Machine-learning estimates, not calculations

Task: estimate the ML-hybrid DFT (HSE06) result for Sn on Hf's site next to a vacancy of Hf in HfO2 [Pca21].
Answer: E_bind ((Sn(Hf)-Va(Hf))⁻² from Sn(Hf)⁰ + Va(Hf)⁻², isolated defects minus complex) 0.31 eV

Task: estimate the surrogate hybrid DFT (HSE06) result for the C-vacancy pair (C(i)–Va(O)) in tetragonal HfSiO4 [I4_1/amd] (remark: shallow levels aren't counted).
Answer: trap depth E_c − E_t (+6/+4) 6.03 eV

Q: What does estimated hybrid DFT (HSE06) give for the Ni-As pair (Ni(i)–As(Ge)) in rutile GeO2 (remark: shallow levels aren't counted)?
A: The trap level E_t − E_v (+2/+1) is 2.43 eV.

Q: What does ML-hybrid DFT (HSE06) give for the Fe-B pair (Fe(i)–B(Si)) in beta-Si3N4?
A: The E_bind (n-type limit, E_F = E_c, isolated defects minus complex) is -0.41 eV.